Neural-network predictions (not simulated directly):

formula & space group & case & functional & surface energy γ [J/m²] \\
\hline
BaCu2CdF8 & I422 & (321) surface & ML-r²SCAN & 0.51 \\